crystal, space group, functional, reflectance (λ = 633 nm) [%]
CaEu2CoO5, Immm, ML-r2SCAN+U, 9.0
Y2Ti4At3N3, C2/c, ML-r2SCAN, 43.3
MoZrSnAs, P63mc, ML-r2SCAN, 48.4
La3ReBi3IrRh4, P3m1, ML-r2SCAN, 51.5
Sc2ZnGe, P21/m, ML-r2SCAN, 44.5
LaY2AlC, P4/mmm, ML-r2SCAN, 47.7
YPd2CdAl4, R-3m, ML-r2SCAN, 50.8
PtAu2Zn4, C2/m, ML-r2SCAN, 70.7
Ni3Sn2Ge2Pt, R3m, ML-r2SCAN, 55.4
SrYMgIn, P4mm, ML-r2SCAN, 55.9
YGeSb2, Cmcm, ML-r2SCAN, 55.8
RhTh3Te2, C2/m, ML-r2SCAN, 31.9
Ta3Rh2Pt3, Immm, ML-r2SCAN, 58.5
NaZr2Ta4Bi2, I4/mmm, ML-r2SCAN, 48.8
Mg24Zn15CuAg5Au3, P4mm, ML-r2SCAN, 85.2
SrAuZnGe2, I-4m2, ML-r2SCAN, 44.1
LaCu2SnGe, P21, ML-r2SCAN, 52.2
Sr2Cu12P7, P-3, ML-r2SCAN, 37.6
SrCu2Mg, Pmmn, ML-r2SCAN, 75.2
CaPtAl2, Cmcm, ML-r2SCAN, 55.2
HgEu4O5, C2/m, ML-r2SCAN, 17.3
LiNbFeNi2, I-4, ML-r2SCAN, 55.4
La2Zn2Mg, P4/mbm, ML-r2SCAN, 61.9
Y4Al2Si4RuAu4, Cmmm, ML-r2SCAN, 48.4
Y2Rh2Ba, C2/c, ML-r2SCAN, 49.5
Zr2CuGa3, P63/mmc, ML-r2SCAN, 49.9
Sr2Gd4TaGa3Ge, P4mm, ML-r2SCAN, 50.3
Rb2Tl2Te2Se, C2/m, ML-r2SCAN+rVV10, 30.9
CaLa2CoO, P4/mmm, ML-r2SCAN+rVV10, 50.6
La4Sc3Mn8AlZn6, Immm, ML-r2SCAN, 57.4
MgAg6In2, P4/mmm, ML-r2SCAN, 75.9
YZrSi2, Amm2, ML-r2SCAN, 45.8